Learned estimates of DFT results for real and hypothetical materials.

Q: What does ML-HSE06 + SOC give for Al0.125Ga0.875As0.5625Sb0.4375/InP on InP(001) (remark: this method failed a lab check)?
A: The valence-band edge of the first layer above that of the second layer is 0.75 eV.

Task: estimate the ML-r2SCAN+U result for zinc zirconate (ZnZrO3) [Fd-3m].
Answer: formation energy -2.79 eV/atom

Q: What does ML-r2SCAN give for Ru3Ir3Zr4Ca2 [F-43m]?
A: The Drude plasma frequency is 3.78 eV.

Q: What does ML-r2SCAN give for RbFeI4O12 [P1] (300 K)?
A: The isotopically pure lattice thermal conductivity is 1.02 W/mK.